{"compound": "iron/AlGaN2(000-1) contact", "method": "ML-r2SCAN with HSE06 band edges", "remark": "this method failed a lab check", "electron barrier [eV]": 1.90}